| formula | symmetry | method | result |
|---|---|---|---|
| Ti3Se2S4 | P3m1 | ML-r²SCAN+rVV10 | absorption of a small sphere in water (700 to 1350 nm) 3.90 μm²/μm³ |
| Sr5Er8Zn4O21 | P1 | ML-DFT-r2SCAN | electron mass (along c) 0.46 m_e |
| BaMoO4 (barium molybdate) | I4_1/a | ML-DFT-HSE06 | estimated least direct gap with spin-orbit coupling 5.63 eV |
| HfTi5 | P-62m | ML-DFT-r2SCAN | elastic constant (C13) 72 GPa |